A fitted model's guesses for possibly hypothetical materials (not first-principles results):

Calculations on a film of Mo3Si on BeTe (001) with ML-r²SCAN yield an interface energy of 1.81 J/m².